Machine-learning estimates, not calculations

ML-estimated r2SCAN+rVV10 predicts that P63/mmc Lu(10-10) on I-4 InPS4(100) (remark: this method failed a lab check: work of separation) has a work of separation of 3.2 J/m².
ML-estimated r2SCAN+rVV10 gives Sr(111) in contact with BeAl2O4(100) (remark: this method failed a lab check: a work of adhesion's change between two substrates) a work of separation of 1.8 J/m².